Mg5Ag9 (Pmma) was studied in ML-r2SCAN meta-GGA, where its phonon-limited resistivity at 300 K equals 5.1 μΩ cm.
Within ML-r2SCAN+rVV10, Na2Te(110) with a Rb2CaH4(001) overlayer (remark: this method failed a lab check) is found to have a work of separation of 0.27 J/m².